Machine-learning estimates (not first-principles results).

When Nd on Ba's site in Ba2HgSb2 (Ibam) is calculated with ML-HSE06 (remark: further charges may be stable; 4f levels left out), the (+1/0) thermodynamic transition level above the valence band edge is 0.64 eV.

We ran ML-r²SCAN+rVV10 on the (110) surface of Ba2As (I4/mmm) and found that its surface energy σ is 0.44 J/m2.

When a H interstitial defect in Cu2Al2S3O (P-1) is calculated with ML-HSE06 (remark: further charges may be stable), the acceptor ionization energy (0/-1) is 1.37 eV.

When Bi4Ge5RuO18 (P1) is calculated with ML-r²SCAN+D4, the compression modulus is 56 GPa.

We ran ML-r²SCAN+rVV10 on the TaBaCsSe4(001) surface (P21/m) (from the bulk band edges) and found that its valence band maximum below the vacuum level is 4.33 eV.

We ran ML-r²SCAN on a neutral B vacancy in RuCrB8 (P63/m) (B-rich limit) and found that its defect formation enthalpy ΔHf is 1.41 eV.

We ran ML-r²SCAN with hybrid band edges on amorphous Ta0.6Si0.4O2.3 on AlGaAs2 (remark: a learned potential made the glass; this method failed a lab check) and found that its conduction band offset (Ta0.6Si0.4O2.3 minus AlGaAs2) is 0.63 eV.

When LiSrB3S6 (Cc) is calculated with ML-r²SCAN, the low-frequency dielectric constant is 6.9.

We ran ML-HSE06 on Bi3AlBa3 (Cmce) and found that its predicted Eg is 0.77 eV.

We ran ML-r²SCAN on Hf2TiPt5 (Pbam) and found that its ΔEf is -1.14 eV atom⁻¹.

We ran ML-r²SCAN+rVV10 on Cu3Au(111) bonded to BaWO4(001) (remark: this method failed a lab check) and found that its separation work is 0.54 J/m2.

We ran ML-DD-RSH-CAM on N at the Te position in Cu10Te4S13 (Cm) (remark: further charges may be stable) and found that its acceptor ionization energy (0/-1) is 0.45 eV.

When a N-on-Se antisite defect in SrSe2C2N2 (C2/c) is calculated with ML-r²SCAN with HSE06 band edges (remark: further charges may be stable), the (+1/0) thermodynamic transition level above the valence band edge is 0.61 eV.

When P6/mmm ThNi2(0001) deposited on Fm-3m SrSe(100) is calculated with ML-r²SCAN+rVV10 with HSE06 band edges (remark: this method failed a lab check), the φBn is 0.96 eV.

We ran ML-r²SCAN on CoB5C5N4 (R-3m) and found that its modulus of rigidity is 124 GPa.

We ran ML-DD-RSH-CAM with spin-orbit coupling on In2CaTeSe6 (C2/m) and found that its predicted Eg is 1.41 eV.

We ran ML-PBEsol on Rh6Co3Fe7 (Amm2) and found that its modulus of rigidity is 101 GPa.

When Ti3La2O8I2 (Pbcn) is calculated with ML-r²SCAN+rVV10, the ΔEf is -3.23 eV atom⁻¹.

We ran ML-r²SCAN+rVV10 on bilayer Ga2AsTe2 (remark: this method failed a lab check) and found that its work of adhesion (Wad) is 0.272 J/m2.

We ran ML-r²SCAN+rVV10 on F-43m GaP(110) on P-421m AgYTe2(100), fit 2 (remark: this method failed a lab check) and found that its ideal work of separation (W_sep) is 0.50 J/m2.

We ran ML-r²SCAN on N solute in Ru at 700 K and found that its segregation free energy at grain boundaries (ΔF_seg) is -1.12 eV.

When BiBa3As3 (P3m1) is calculated with ML-r²SCAN, the hole effective mass mh* is 0.85 mₑ.

We ran ML-r²SCAN+rVV10 with HSE06 band edges on the Fm-3m HfO2(110)/Pmc21 AlGaN2(100) [wurtzite (11-20)] interface and found that its hole barrier from HfO2 into AlGaN2 is -1.54 eV.

We ran ML-r²SCAN on a neutral Nb vacancy in Lu2Nb3N (P4/nmm) (Nb-rich) and found that its defect formation enthalpy ΔHf is 2.21 eV.